# Surrogate-model predictions for materials that may not exist (not calculations)

ML-r2SCAN+U gives Lu2NiO4 [Cmc21] an electron effective mass m* of 2.8 mₑ. ML-DFT (r2SCAN) gives BaZnGeSe4 [Ama2] an electron effective mass m* of 0.50 mₑ. ML-r2SCAN+rVV10 predicts that H5C2N6 [P1] has an electron effective mass m* of 6.8 mₑ. ML-r2SCAN+rVV10 gives Ag2TeS3 [Cmc21] an electron effective mass m* of 1.07 mₑ. ML-DFT (r2SCAN) predicts that KGaGe2O6 [C2/c] has an electron effective mass m* of 0.36 mₑ. ML-DFT (r2SCAN) gives Ba2Nb2O7 [Cmc21] an electron effective mass m* of 1.44 mₑ. ML-DFT (r2SCAN) predicts that ScNb2BiO8 [P42/m] has an electron effective mass m* of 1.87 mₑ. ML-r2SCAN+U+rVV10 gives K3Zn6Pb2I4Br15 [P-1] an electron effective mass m* of 1.19 mₑ. ML-DFT (r2SCAN) predicts that Ca3PrTi3AlSi8O28 [P-1] has an electron effective mass m* of 16.7 mₑ. ML-DFT (r2SCAN) gives MgCdSi2As4 [I-4] an electron effective mass m* of 0.268 mₑ. ML-DFT (r2SCAN) predicts that Pb2GaSbS5 [Cmc21] has an electron effective mass m* of 0.40 mₑ. ML-DFT (r2SCAN) predicts that Sr4MgO5 [I4/m] has an electron effective mass m* of 0.54 mₑ. ML-DFT (r2SCAN) gives CsS2IrO8 [C2/m] an electron effective mass m* of 1.95 mₑ. ML-r2SCAN+U+rVV10 predicts that NiHfBr6 [P-31c] has an electron effective mass m* of 14.3 mₑ. ML-HSE06 with spin-orbit coupling where it matters, over all directions predicts that Ta3O6P [Cm] has an electron effective mass m* of 0.82 mₑ. ML-DFT (r2SCAN) gives AgGa(SO4)2 [C2/m] an electron effective mass m* of 0.53 mₑ.